Crystal & Space group & Theory & Result \\
\hline
orthorhombic Mn$_9$Co$_3$Si$_4$Te$_{12}$ & Imm2 & ML-r2SCAN & elastic constant (C44) 22.1 GPa \\
triclinic Sr$_2$MgCu$_8$Si$_7$Cl$_3$ & P$\bar{1}$ & ML-r2SCAN & rms Fermi velocity 4.99 ×10⁵ m/s \\
tetragonal Ti$_3$Ga$_{19}$B$_5$Ru$_{12}$W & P4/mmm & ML-r2SCAN & predicted band gap with spin-orbit coupling 0.00 eV \\
ScCuAgAl & P-42m & ML-r2SCAN & daylight through a 10 nm film 36.7 % \\
tetragonal Sr$_4$NbGa$_3$WAu & P4/mmm & ML-r2SCAN & absorption of a small sphere in water (400 to 700 nm) 21.4 μm²/μm³ \\
GaSb/Hg0.25Mg0.75Se on InP(001) & - & ML-HSE06 + spin-orbit coupling & predicted first layer's gap 0.68 eV \\
tetragonal ScVN & P4/nmm & ML-r2SCAN & size of the spin polarisation at Fermi level 0.3 % \\
tetragonal Sn$_4$CoSb$_2$ & I4/mcm & ML-r2SCAN & log moment slope with log volume 5.03 \\
Al2Ga3BTeO12 & P63 & ML-r2SCAN & highest phonon frequency 1172 cm-1 \\
orthorhombic Na$_3$MoO$_3$N & Pmn2$_1$ & ML-r2SCAN & electron density of states mass 2.34 m_e \\
hexagonal Y$_2$PtSi$_3$ & P$\bar{6}$m2 & ML-r2SCAN & hydrostatic bulk modulus 112 GPa \\
trigonal Li$_2$ZrOS$_2$ & P3 & ML-r2SCAN & elastic constant (C13) 35 GPa \\